Neural-network predictions for known or invented materials (not simulated directly).

- amorphous 78.8MgO·14.5Al2O3·6.7Ta2O5: ML-r²SCAN (remark: a learned potential made the glass) formation energy -2.92 eV/atom
- spinel MgEr2Se4: ML-r2SCAN+rVV10 hole mass 0.89 m_e
- zinc aluminum sulfide (001) surface (P2/m, No. 10): ML-r²SCAN surface energy 0.21 J/m2
- Nb2CuCS2 (11-20) surface (P3m1, No. 156): ML-r²SCAN surface energy 1.16 J/m2
- amorphous 80TiO2·14.3Ta2O5·5.7PbO: ML-r²SCAN (remark: a learned potential made the glass) static dielectric constant 27.8
- I4/mmm Ba2SnO4(001) on R-3m CdCl2(0001): ML-r2SCAN+rVV10 with HSE06 band edges valence offset (film less substrate) 3.62 eV
- Mg3AuNb2 (10-11) surface (P63/mmc, No. 194): ML-r2SCAN+rVV10 surface energy 1.78 J/m2
- Na2InAlS4 (I-4), (110) surface: ML-r2SCAN+rVV10 surface energy 0.64 J/m2
- Rh2CaSr2 (C2/m, No. 12): ML-HSE predicted band gap 0.00 eV
- cubic Si(110)/cubic TiPtSn(110): ML-r2SCAN+rVV10 (remark: this method failed a lab check) work of separation 2.77 J/m²
- Si(110)/RuGa interface, with interfacial Cl: ML-r²SCAN interface energy -0.23 J/m²
- CaCs2O2 (110) surface (I4/mmm, No. 139): ML-r²SCAN ionization energy 2.59 eV